Learned estimates of DFT results for possibly hypothetical materials.

| compound | space group | theory | CIELAB lightness L* |
|---|---|---|---|
| La2Co4Ga3Sb | P-4m2 | ML-r2SCAN meta-GGA | 76.6 |
| Ca3 Mg4 Rh2 | C2/m | ML-r2SCAN meta-GGA | 80.3 |
| Al4 Cu9 Nb2 Sr3 | Pmmn | ML-r2SCAN meta-GGA | 79.2 |
| Al1 Er1 Pd1 | P6₃/mmc | ML-r2SCAN meta-GGA | 80.0 |
| Cu1 In5 Y3 | P6̄2m | ML-r2SCAN meta-GGA | 77.9 |
| Ta3V9Ga4B4 | R-3m | ML-r2SCAN meta-GGA | 77.7 |
| Ir20 Si6 U3 | Fm3̄m | ML-r2SCAN meta-GGA | 79.4 |
| Ag3 Ca10 La5 Zn6 | P6̄ | ML-r2SCAN meta-GGA | 83.8 |
| Au1 Ni7 Y17 Zn15 | P6̄2c | ML-r2SCAN meta-GGA | 79.6 |
| As1 Dy4 Ni1 Sm4 Te6 | P6₃mc | ML-r2SCAN meta-GGA | 58.2 |
| Cu1 Rh3 Zn4 | I4/mmm | ML-r2SCAN meta-GGA | 80.1 |
| Pt4Pd3Ge | I4/mmm | ML-r2SCAN meta-GGA | 85.1 |
| La6Rh2SeS3 | C2/m | ML-r²SCAN+rVV10 | 60.9 |
| EuGe | Cmcm | ML-r2SCAN meta-GGA | 68.7 |
| Co1 Fe1 Sn1 | P2₁/m | ML-r2SCAN meta-GGA | 78.2 |
| Ag4 Al1 Ga1 Mo12 | C2/m | ML-r2SCAN meta-GGA | 81.4 |